According to ML-r2SCAN meta-GGA, yttrium nitride (YN$_2$) in I4/mmm, tetragonal has a phonon-limited resistivity at 300 K of 28 μΩ cm.

At the ML-DFT (PBEsol) level, Ni3Pd in Pmmm shows a phonon-limited resistivity at 300 K of 2.6 μΩ cm.

At the ML-r2SCAN meta-GGA level, zinc silver silicide (Zn$_2$Ag$_5$Si$_5$) in C2/m, monoclinic shows a phonon-limited resistivity at 300 K of 20 μΩ cm.

At the ML-DFT (PBEsol) level, the Li-Sr-Rh compound LiSr$_2$Rh in R3m, rhombohedral shows a phonon-limited resistivity at 300 K of 24 μΩ cm.

At the ML-r2SCAN meta-GGA level, lanthanum tantalum phosphide (LaTa$_2$P$_2$) in I4/mmm, tetragonal shows a phonon-limited resistivity at 300 K of 34 μΩ cm.

According to ML-r2SCAN meta-GGA, ScTiSi in P-62m has a phonon-limited resistivity at 300 K of 96 μΩ cm.

At the ML-r2SCAN meta-GGA level, the Ca-Mg-Pd compound CaMgPd in Pnma, orthorhombic shows a phonon-limited resistivity at 300 K of 10 μΩ cm.

According to ML-PBEsol + spin-orbit coupling, Sr2Co4SiGeP2 in I4mm has a phonon-limited resistivity at 300 K of 22 μΩ cm.

According to ML-DFT (PBEsol), ScSiN2 in R-3m has a phonon-limited resistivity at 300 K of 19 μΩ cm.

At the ML-r2SCAN meta-GGA level, neodymium nickel germanide (Nd$_2$NiGe$_3$) in P6/mmm, hexagonal shows a phonon-limited resistivity at 300 K of 43 μΩ cm.

According to ML-r2SCAN meta-GGA, Ra3Ge2C2 in P21/m has a phonon-limited resistivity at 300 K of 71 μΩ cm.

At the ML-r2SCAN meta-GGA level, the Cs-Ti-Sn-W compound Cs$_3$TiSn$_6$W$_4$ in I4/m, tetragonal shows a phonon-limited resistivity at 300 K of 112 μΩ cm.

According to ML-DFT (PBEsol), plutonium zinc germanide (Pu$_2$Zn$_3$Ge$_3$) in Pm$\bar{3}$m, cubic has a phonon-limited resistivity at 300 K of 69 μΩ cm.

According to ML-DFT (PBEsol), V3MoAs4 in P-6m2 has a phonon-limited resistivity at 300 K of 37 μΩ cm.

According to ML-r2SCAN meta-GGA, molybdenum aluminum germanide (MoAlGe) in F222, orthorhombic has a phonon-limited resistivity at 300 K of 52 μΩ cm.

According to ML-r2SCAN meta-GGA, B1 In2 La8 N7 in P4/mmm, tetragonal has a phonon-limited resistivity at 300 K of 73 μΩ cm.

At the ML-r2SCAN meta-GGA level, tetragonal intermetallic SmPt4Cu5 in No. 83 shows a phonon-limited resistivity at 300 K of 14 μΩ cm.

According to ML-r2SCAN meta-GGA, zirconium tantalum boride (ZrTaB$_2$) in Amm2, orthorhombic has a phonon-limited resistivity at 300 K of 14 μΩ cm.

According to ML-r2SCAN meta-GGA, scandium copper sulfide (Sc$_4$CuS$_2$) in P6$_3$/mmc, hexagonal has a phonon-limited resistivity at 300 K of 84 μΩ cm.

At the ML-DFT (PBEsol) level, the Mg-Au-Ga compound MgAuGa$_3$ in P$\bar{1}$, triclinic shows a phonon-limited resistivity at 300 K of 19 μΩ cm.

At the ML-PBEsol + spin-orbit coupling level, the Sr-Ag-In compound Sr$_3$AgIn$_3$ in C2/m, monoclinic shows a phonon-limited resistivity at 300 K of 62 μΩ cm.

According to ML-r2SCAN meta-GGA, antiperovskite Co$_3$ZnN has a phonon-limited resistivity at 300 K of 42 μΩ cm.

At the ML-r2SCAN meta-GGA level, the Mg-Pt-Zn compound Mg$_6$PtZn in I4/mmm, tetragonal shows a phonon-limited resistivity at 300 K of 8 μΩ cm.

According to ML-PBEsol + spin-orbit coupling, the Mg-Ir-Fe compound Mg$_4$Ir$_7$Fe$_6$ in Im$\bar{3}$m, cubic has a phonon-limited resistivity at 300 K of 62 μΩ cm.